A machine-learned model estimated all of the following values to approximate the stated functional; they are not calculations or measurements. Some random noise has been added.

Q: What is the ML-predicted r2SCAN meta-GGA best-site segregation energy for an interface between Rh₂Si (Co2Si type) and Si(110) containing a substitutional nitrogen atom (remark: an idealized interface)? A: -2.1 eV.
As for oxygen at an interstitial site in the interfacial region of Ni₂Ga₃/Si(110) (remark: an idealized interface), the segregation energy (negative when the best interface site is more stable than a site inside the semiconductor) with ML-predicted r2SCAN meta-GGA comes out at -0.80 eV.
ML-predicted HSE06 hybrid DFT puts the complex binding energy (sum of the two neutral formation energies minus that of the neutral pair) for an added nickel atom on top of the layer directly beside silver occupying one Te site in ML MoTe₂ at 1.3 eV.
With the ML-predicted HSE06 hybrid DFT functional, the binding energy (positive if they attract) (between neutral defects) for the Co-vacancy pair (Coᵢ–Va_Si) in zircon-type hafnium silicate works out to 10.2 eV.
Checked the ML-predicted HSE06 hybrid DFT binding energy of the complex (neutral defects, > 0 is attractive) for tungsten at the gallium position complexed with a missing indium atom (W<sub>Ga</sub>–v<sub>In</sub>) in CuAu-I ordered In<sub>0.5</sub>Ga<sub>0.5</sub>As (modeled as an ordered alloy) and got 0.6 eV.
[ML-predicted HSE06 hybrid DFT] The binding energy (positive if they attract) (between neutral defects) for V_O-Ru_Zr in zircon-type ZrSiO4 is 3.9 eV.
The association energy (positive if bound) for neutral pair from neutral constituents for a pair made of a Mn-for-Ge substitution and the Pd interstitial in zinc blende SiGe (chemically ordered alloy), according to ML-predicted HSE06 hybrid DFT, is about 1.7 eV.
Result for an overlayer of Al(001) on β-gallia-structured Ga₂O₃(010) with 5.8 atoms/nm² of boron at the buried interface (remark: not checked against measurements), ML-predicted r2SCAN meta-GGA level, separation energy per unit area (after relaxation, impurity kept on the side that minimizes the energy): 1.88 J m-2.
The ML-predicted r2SCAN+rVV10 result for the separation energy per unit area (after relaxation, impurity kept on the side that minimizes the energy) of the Bi(0001)/MgB-terminated MgB₂(101̄4) junction incorporating 1.2e15 fluorine atoms per square centimetre (remark: this method has passed no lab check, and failed one on pairs that react) is 0.2 J m-2.
ML-predicted HSE06 hybrid DFT | a Fe dopant on a B site next to an interstitial Nb atom (Fe_B–Nbᵢ) in hexagonal BN | pair binding energy for neutral defects (positive = bound) | 2.7 eV
Question: For a film of Ni(001) on tetragonal zirconia-structured ZrO₂(101) with fluorine at 4.4 atoms per nm² at the interface (remark: this method failed a lab check: a work of adhesion's change between two substrates), what is the impurity-modified work of separation in ML-predicted r2SCAN+rVV10? Answer: about 1.25 J m-2.
This section concerns a Ge–Mn defect pair (Ge_Sn–Mn_i) in tetragonal SnO, whose E_bind (isolated defects minus complex) for neutral pair from neutral constituents in ML-predicted HSE06 hybrid DFT is -0.3 eV.
